formula & space group & functional & result \\
\hline
Al9In6Rh35 & C2/m & ML-DFT-r2SCAN & imaginary relative permittivity (2nk) at 633 nm 28.5 \\
Ti6Zn2Ga4Cu3 & Fmmm & ML-DFT-r2SCAN & average sound velocity 3.64 km s⁻¹ \\